Estimates, from a fitted model

# ML-estimated melting point [K]; ML-estimated formation enthalpy per atom [eV atom⁻¹]
Eu2Re3P5 = 1849, -0.78
monoclinic CrAg(SbS3)2 (P2/c) = 962, -0.40
Ni2O = 1466, -0.62
CdBa2Cl6 = 1040, -2.41
YbSmO3 = 2603, -3.78
In1.94Mo0.06O3 = 2020, -1.90
AlBr = 698, -0.88
SrNd2O4 = 2311, -3.53